# Learned estimates of DFT results (not first-principles results)

ML-r2SCAN+rVV10 predicts that glassy SiBaOxNy (Si:Ba = 55:45, O:N = 61:39) (remark: a learned potential made the glass) has a density of 4.32 g/cm³.
ML-r2SCAN+rVV10 predicts that glassy Ba0.58Al0.26Te0.16O1.29 (remark: a learned potential made the glass) has a density of 5.03 g/cm³.
ML-r²SCAN predicts that glassy Zr0.48Mo0.3B0.04H0.18 (remark: a learned potential made the glass) has a density of 7.24 g/cm³.
ML-r2SCAN+rVV10 predicts that glassy Si0.53P0.26Sr0.21O1.92 (remark: a learned potential made the glass) has a density of 2.83 g/cm³.
ML-r2SCAN+rVV10 gives glassy Si0.21Sb0.48Te0.31 (remark: a learned potential made the glass) a density of 5.35 g/cm³.
ML-r2SCAN+rVV10 predicts that glassy SiAlBOxNy (Si:Al:B = 64:25:11, O:N = 46:54) (remark: a learned potential made the glass) has a density of 2.79 g/cm³.
ML-r2SCAN+rVV10 gives glassy Hf0.61Zr0.3Ba0.09O1.91 (remark: a learned potential made the glass) a density of 7.78 g/cm³.
ML-r2SCAN+rVV10 gives amorphous Al67Si18Ca15 oxynitride with 17% N (remark: a learned potential made the glass) a density of 2.97 g/cm³.
ML-r2SCAN+rVV10 predicts that glassy Ge0.18Sb0.17Te0.38Se0.27 (remark: a learned potential made the glass) has a density of 5.21 g/cm³.
ML-r2SCAN+rVV10 predicts that glassy Ge0.33Si0.31Se0.36 (remark: a learned potential made the glass) has a density of 4.02 g/cm³.
ML-r²SCAN predicts that glassy W0.53Si0.12B0.23P0.12 (remark: a learned potential made the glass) has a density of 13.40 g/cm³.
ML-r2SCAN+rVV10 predicts that amorphous Sn82Ge11Zn7 oxide (remark: a learned potential made the glass) has a density of 6.31 g/cm³.
ML-r2SCAN+rVV10 predicts that glassy Hf0.67Ta0.26Ti0.07O2.13 (remark: a learned potential made the glass) has a density of 8.71 g/cm³.
ML-r2SCAN+rVV10 gives glassy Hf0.88Sr0.12O1.88 (remark: a learned potential made the glass) a density of 8.83 g/cm³.
ML-r2SCAN+rVV10 gives glassy Zr0.54Sr0.42Ta0.04O1.6 (remark: a learned potential made the glass) a density of 5.06 g/cm³.
ML-r2SCAN+rVV10 predicts that glassy LaZrOxNy (La:Zr = 64:36, O:N = 77:23) (remark: a learned potential made the glass) has a density of 5.94 g/cm³.